Machine-learning estimates, not calculations

F-43m BP(110) on Pn-3m Ag2O(110) by ML-predicted r2SCAN+rVV10 => work of separation 3.09 J/m²
Na2Se(111) [Fm-3m]/Xe(110) [Fm-3m] interface by ML-predicted r2SCAN+rVV10 => work of separation 0.12 J/m²
Ti2AlN(10-10) [P6_3/mmc]/TbPO4(100) [I4_1/amd] interface by ML-predicted r2SCAN+rVV10 (remark: this method failed a lab check: work of separation) => work of separation 0.79 J/m²
PtAl(110) [P2_13]/RhSi(100) [P2_13] interface by ML-predicted r2SCAN+rVV10 => work of separation 3.01 J/m²